Neural-network predictions for known or invented materials (not simulated directly):

Calculations on the lithium yttrium silicide LiY$_{4}$Si$_{3}$ (space group I4/mcm) with ML-DFT-r2SCAN yield a magnetic moment of 0.053 μB/atom.
Calculations on Zn6GaSb (space group P4/nmm) with ML-DFT-r2SCAN yield a magnetic moment of 0.000 μB/atom.
Calculations on Fe3 Mg30 O40 P2 V1 (space group C222$_{1}$) with ML-DFT-r2SCAN yield a magnetic moment of 0.020 μB/atom.
Calculations on the strontium radium aluminum oxide SrRa$_{7}$Al$_{8}$O$_{21}$ (space group P1) with ML-r2SCAN+U yield a magnetic moment of 0.001 μB/atom.